Estimates, from a fitted model

For each compound: ML-estimated fundamental gap [electron volts]; ML-estimated formation enthalpy per atom [eV/atom]; ML-estimated polycrystalline bulk modulus [GPa]; ML-estimated volume per atom [Å³]; ML-estimated Debye temperature θ_D [K]
SrSn<sub>0.63</sub>Al<sub>0.37</sub>O<sub>3</sub>: 4.36, -2.86, 169, 12.26, 536
In<sub>4</sub>Bi<sub>1.8</sub>Sb<sub>0.2</sub>S<sub>9</sub> (P2<sub>1</sub>/m): 1.59, -0.57, 36.6, 23.4, 217
CdCs<sub>4</sub>I<sub>12</sub>Sn<sub>3</sub> (Pnma): 1.56, -1.04, 13.9, 44.7, 116
Na<sub>0.92</sub>Ag<sub>0.08</sub>Cl: 6.18, -1.99, 24.7, 23.0, 288
Ba<sub>0.84</sub>Sr<sub>0.16</sub>Zr<sub>2</sub>F<sub>10</sub>: 8.06, -4.05, 32.9, 15.04, 258
Rb2CuBr4: 1.68, -1.41, 14.6, 33.8, 125
Sr<sub>3</sub>Ga<sub>4</sub>OF<sub>16</sub>: 7.80, -3.38, 66, 13.17, 337
Si<sub>0.096</sub>Ge<sub>0.882</sub>Al<sub>0.0088</sub>Sn<sub>0.0132</sub>: 0.73, -0.01, 74, 22.6, 360